Machine-learning estimates, not calculations

compound, functional, remark, W_sep [J/m2]
C2/m Nb6C5(11-1) on Fm-3m Ir(100), surrogate r2SCAN+rVV10, -, 4.51
Nb(111) (Im-3m)/HfRu(100) (Pm-3m) stack, surrogate r2SCAN+rVV10, -, 5.04
P6/mmm TaB2(0001) on P4/nmm BiOCl(001), surrogate r2SCAN+rVV10, this method failed a lab check: work of separation, 1.16
ZnSnAs₂(110) (I-42d)/CdS(110) (F-43m) stack, surrogate r2SCAN+rVV10, -, 1.28